Within ML-r²SCAN+rVV10 with HSE06 band edges, 1L-GaTe in contact with Os(10-10) (remark: this method failed a lab check) is found to have an electron barrier of 0.9 eV.
the interface between Ni(001) and ZnF2(110) was studied in ML-r²SCAN+rVV10 with HSE06 band edges, where its electron barrier equals 1.7 eV.
Within ML-r2SCAN, the (110) orthorhombic V3Ga4 surface in Immm, orthorhombic is found to have a surface energy of 1.4 J/m2.
Within ML-r²SCAN+rVV10, amorphous Si73Zr20B7 oxynitride with 55% N (remark: a learned potential made the glass) is found to have a Young's modulus of 147 GPa.
Within ML-HSE06, Ca9Yb2MnFeO12 in I4/mmm is found to have a predicted band gap of 1.7 eV.
1L-Bi2Te3 in contact with CoSi2(111) was studied in ML-r²SCAN+rVV10, where its unrelaxed work of separation equals 0.6 J/m².
the (101) tetragonal CaZrGe surface in P4/nmm, tetragonal was studied in ML-r2SCAN, where its work function equals 3.0 eV.
Within ML-r²SCAN on a learned potential's paths, platinum hopping between interstitial positions in monoclinic Pt6Ru5 in C2/c, monoclinic (path: the easiest) is found to have a migration barrier of 0.7 eV.
monoclinic GaHTe in Cm, monoclinic was studied in ML-r²SCAN+rVV10, where its mean electron effective mass equals 0.4 m_e.
monoclinic Ba2AlSe4 in P21/c, monoclinic was studied in ML-r2SCAN, where its bulk modulus equals 31 GPa.
orthorhombic RbGdZnS3 in Cmcm, orthorhombic was studied in ML-r²SCAN and r²SCAN+rVV10, where its electronic permittivity equals 4.5.
rhenium in titanium at 500 K was studied in ML-r2SCAN, where its free energy of segregation to grain boundaries equals -0.4 eV.